ML-r2SCAN+rVV10 with HSE06 band edges gives Fm-3m CaS(100) on F-43m ZnTe(110) a CBO (CaS relative to ZnTe) of 0.33 eV.
ML-r2SCAN meta-GGA gives Bi₆OsO₁₂ in I4 a cohesive energy of 4.10 eV atom⁻¹.
ML-r2SCAN meta-GGA predicts that Y₆Al₂GeS₁₄ in P3 has an elastic constant C33 of 78 GPa.
ML-r2SCAN meta-GGA predicts that Ca₃Hf₂Zn₅InGa₂ in R3 has a free-carrier plasma energy without interband screening of 2.97 eV.